Compound; Functional; Remark; Electron barrier [eV]
I4/mmm VNi3(001) on R-3m KYS2(10-14); ML-r2SCAN+rVV10 with HSE06 band edges; this method failed a lab check; 0.57
barium titanate (010) [Amm2] contacted by gold(100) [Fm-3m], lattice match 3; ML-r2SCAN+rVV10 with HSE06 band edges; this method failed a lab check; 0.64
Fm-3m PrH2(110) on R-3m BaNiF6(10-10); ML-r2SCAN+rVV10 with HSE06 band edges; "this method failed a lab check; 4f levels left out"; 0.53
Pm-3m TmAu(111) on Fm-3m BaSe(100); ML-r2SCAN+rVV10 with HSE06 band edges; "this method failed a lab check; 4f levels left out"; 0.19
AgYTe2(001) [P-421m] contacted by copper(111) [Fm-3m]; ML-r2SCAN+rVV10 with HSE06 band edges; this method failed a lab check; 0.42
lithium oxide (111) [Fm-3m] contacted by copper(110) [Fm-3m]; ML-r2SCAN+rVV10 with HSE06 band edges; this method failed a lab check; 3.70
calcium sulfide (100) [Fm-3m] contacted by tantalum phosphide (001) [I41md]; ML-r2SCAN+rVV10 with HSE06 band edges; this method failed a lab check; 0.36
cadmium selenide (110) [F-43m] contacted by yttrium monosilicide (010) [Cmcm], lattice match 2; ML-r2SCAN+rVV10 with HSE06 band edges; this method failed a lab check; -0.14
AlWO4(20-1) [C2/m] contacted by zirconium monosilicide (001) [Cmcm]; ML-r2SCAN+rVV10 with HSE06 band edges; this method failed a lab check; 0.31
barium peroxide (001) [I4/mmm] contacted by Mo3B2(100) [P4/mbm]; ML-r2SCAN+rVV10 with HSE06 band edges; this method failed a lab check; 2.64
calcium hexafluoroplatinate (01-12) [R-3] contacted by vanadium phosphide (10-10) [P63/mmc]; ML-r2SCAN+rVV10 with HSE06 band edges; this method failed a lab check; 1.03
boron nitride (0001) [P63/mmc] contacted by SrSn2As2(0001) [R-3m]; ML-r2SCAN+rVV10 with HSE06 band edges; this method failed a lab check; 2.48
copper(I) chloride (110) [F-43m] contacted by silver(100) [Fm-3m]; ML-r2SCAN+rVV10 with HSE06 band edges; this method failed a lab check; 1.31
barium germanate (001) [P212121] contacted by trinickel phosphide (110) [I-4]; ML-r2SCAN+rVV10 with HSE06 band edges; this method failed a lab check; 1.34
magnesium iodide (0001) [P-3m1] contacted by LiZn(100) [Fd-3m]; ML-r2SCAN+rVV10 with HSE06 band edges; this method failed a lab check; 0.32
palladium disulfide (001) [Pbca] contacted by Co2MnAl(100) [Fm-3m]; ML-r2SCAN+rVV10 with HSE06 band edges; this method failed a lab check; 0.41
I41/amd YSi2(001) on P63mc CdSe(10-10); ML-r2SCAN+rVV10 with HSE06 band edges; this method failed a lab check; 0.14
Ba4Sb2O(001) [I4/mmm] contacted by rhodium silicide (100) [P213]; ML-r2SCAN+rVV10 with HSE06 band edges; this method failed a lab check; 0.44
barium sulfide (100) [Fm-3m] contacted by tantalum diboride (0001) [P6/mmm]; ML-r2SCAN+rVV10 with HSE06 band edges; this method failed a lab check; 0.14
cadmium telluride (111)B [F-43m] contacted by Ta2Se3(10-1) [P21/m]; ML-r2SCAN+rVV10 with HSE06 band edges; this method failed a lab check; 0.75
aluminum phosphide (110) [F-43m] contacted by platinum(111) [Fm-3m]; ML-r2SCAN+rVV10 with HSE06 band edges; this method failed a lab check; 0.75
gallium borate (10-14) [R-3c] contacted by B13C2(0001) [R-3m]; ML-r2SCAN+rVV10 with HSE06 band edges; this method failed a lab check; 1.74
zirconium triselenide (001) [P21/m] contacted by CuAu(001) [P4/mmm]; ML-r2SCAN+rVV10 with HSE06 band edges; this method failed a lab check; 0.13
Fm-3m Cu(111) on C2/c LuNbO4(010); ML-r2SCAN+rVV10 with HSE06 band edges; this method failed a lab check; 0.72
P63/mmc Zn(0001) on I4/mmm Sr2ZnN2(001), fit 3; ML-r2SCAN+rVV10 with HSE06 band edges; this method failed a lab check; 0.81
zinc germanium nitride (010) [Pna21] contacted by Ta4AlC3(0001) [P63/mmc]; ML-r2SCAN+rVV10 with HSE06 band edges; this method failed a lab check; 0.72
Fm-3m Co2MnSi(110) on Pnma Ca2Si(001); ML-r2SCAN+rVV10 with HSE06 band edges; this method failed a lab check; 0.48
beryllium silicon nitride (010) [Pna21] contacted by Ag3Sn(100) [Pmmn]; ML-r2SCAN+rVV10 with HSE06 band edges; this method failed a lab check; 3.63
dysprosium chloride (010) [Cmcm] contacted by copper(111) [Fm-3m], lattice match 2; ML-r2SCAN+rVV10 with HSE06 band edges; "this method failed a lab check; 4f levels left out"; 0.55
P63/mmc Mg(10-11) on Cmc21 SrBi2Ta2O9(100); ML-r2SCAN+rVV10 with HSE06 band edges; this method failed a lab check; 0.41
Ga2AsP(112) [P-4m2] [zincblende (110)] contacted by magnesium(0001) [P63/mmc]; ML-r2SCAN+rVV10 with HSE06 band edges; this method failed a lab check; 0.96
actinium chloride (10-10) [P63/m] contacted by yttrium dodecaboride (110) [Fm-3m]; ML-r2SCAN+rVV10 with HSE06 band edges; this method failed a lab check; 2.17